Surrogate-model predictions (not first-principles results):

Calculations on In_i diffusion in Zn2AuInO4 (R3m) (ion charge: 2, path: the easiest) with ML-r2SCAN on a learned potential's paths yield a migration energy ΔE_m of 0.6 eV.
With ML-r2SCAN on a learned potential's paths, we obtain for Tl migration by the vacancy mechanism in TlSi9 (R-3m) (path: the easiest) a migration energy ΔE_m of 0.9 eV.
Calculations on Te migration by the interstitial mechanism in BiScTe3 (Pnma) (path: the easiest) with ML-HSE06 on a learned potential's paths yield a migration energy ΔE_m of 0.2 eV.
With ML-r2SCAN+U on a learned potential's paths, we obtain for Fr vacancy (V_Fr) diffusion in FrMnMo2O8 (C2/m) (ion charge: 3, path: the easiest) a migration energy ΔE_m of 1.0 eV.
With ML-HSE06 on a learned potential's paths, we obtain for Fe vacancy (V_Fe) diffusion in Cu2FeInTe4 (I-4) (ion charge: 1, path: the easiest) a migration energy ΔE_m of 1.1 eV.
With ML-HSE06 on a learned potential's paths, we obtain for Zn migration by the vacancy mechanism in BeZn2NiSe4 (P21) (charge: 2, path: the easiest) a migration energy ΔE_m of 1.0 eV.
With ML-HSE06 on a learned potential's paths, we obtain for Mg vacancy (V_Mg) diffusion in SrMgIn2O5 (C2/m) (ion charge: 2, path: the easiest) a migration energy ΔE_m of 2.3 eV.
With ML-r2SCAN on a learned potential's paths, we obtain for Nb migration by the vacancy mechanism in Sc5Ti3Nb17C17 (P1) (path: the easiest) a migration energy ΔE_m of 3.9 eV.
Calculations on Be migration by the interstitial mechanism in NbNiBe (Pnma) (path: the easiest) with ML-r2SCAN on a learned potential's paths yield a migration energy ΔE_m of 0.8 eV.
Calculations on P_i diffusion in Sc3P4W6N (Cm) (path: the easiest) with ML-r2SCAN on a learned potential's paths yield a migration energy ΔE_m of 1.4 eV.
Calculations on O vacancy (V_O) diffusion in NaDyNiWO6 (P2_1) (ion charge: -2, path: the easiest) with ML-HSE06 on a learned potential's paths yield a migration energy ΔE_m of 1.0 eV.
Calculations on Ga vacancy (V_Ga) diffusion in Ga8PAs7 (F-43m) (ion charge: 3, path: the easiest) with ML-r2SCAN on a learned potential's paths yield a migration energy ΔE_m of 2.1 eV.